Rough figures, taken from calculations and perturbed at random

- bulk hexagonal BN, P on interstitial sites in charge state +1, unpaired electrons: 2: approximate r2SCAN migration energy (within the (0 0 1) plane) 0.08 eV
- HfO2, interstitial C atoms in charge state -2, polar orthorhombic: approximate HSE06 migration barrier (along [0 0 1]) 1.16 eV
- silicon, As_Si-Sb_Si complex: approximate HSE06 energy gain upon As_Si(+1) + Sb_Si(+1) + 2 e⁻ → As_Si–Sb_Si(0) 0.51 eV
- 4H-SiC in P63mc, nearest-neighbor pair of a fluorine atom at an interstitial site and a magnesium atom occupying a silicon site: approximate HSE06 binding energy (positive if they attract) (between neutral defects) 3.63 eV
- zinc-blende GaAs, S on As's site next to Te on As's site: approximate HSE06 energy released by the reaction S_As(+1) + Te_As(+1) → S_As–Te_As(+2) 0.23 eV
- AlN, Si interstitial with charge 0, wurtzite: approximate r2SCAN diffusion barrier (within the (0 0 1) plane) 1.17 eV
- hexagonal La2O3, Sr on La's site: approximate HSE06 thermodynamic charge transition level (0/-1) from the valence band 0.49 eV
- monoclinic ZrO2, C at a site normally held by O next to one F atom in an interstitial position: approximate HSE06 (remark: C_O–F_i(+2) can rearrange into a lower defect; C_O–F_i can rearrange into a lower defect; F_i can rearrange into a lower defect) complex binding energy for total charge +2 2.54 eV
- β-Ga2O3, Be_Ga-V_Ga pair: approximate HSE06 (remark: Be_Ga–v_Ga(0) can rearrange into a lower defect; Be_Ga–v_Ga can rearrange into a lower defect; v_Ga(+1) can rearrange into a lower defect; the host may rearrange around v_Ga(+1); v_Ga can rearrange into a lower defect) binding energy (attraction positive) for Be_Ga(-1) + v_Ga(+1) → Be_Ga–v_Ga(0) 0.11 eV
- beta-Si3N4 in P63/m, C on N's site next to Hf on Si's site: approximate HSE06 binding energy (positive if they attract) (between neutral defects) -0.71 eV
- α-Al2O3 in R-3c, N at a site normally held by O in the first coordination shell of N at a site normally held by O: approximate HSE06 ε(0/-1) − E_V 3.96 eV
- α-quartz SiO2, S on O's site next to interstitial K: approximate HSE06 (remark: S_O–K_i(+2) is lower with its parts further apart; S_O(+2) may not be converged; the host may rearrange around S_O(+2)) binding energy for E_F pinned at the valence band's top -1.07 eV